Surrogate-model predictions for real and hypothetical materials (not simulated directly)

ML-r²SCAN run on HgNi2Te3 in P-3m1 finished: bulk modulus = 47 GPa
ML-r²SCAN run on CaGe(PO4)2 in C2/c finished: mean linear CTE at 300 K = 10 ppm/K